Au2ZrRu [Fm-3m], (110) surface
functional: ML-DFT-r2SCAN
r²SCAN ΔE<sub>ads</sub>(N): -0.9 eV

C19H15FO2S [P-1]
functional: ML-r2SCAN+rVV10
hole effective mass m<sub>p</sub>*: 10 m₀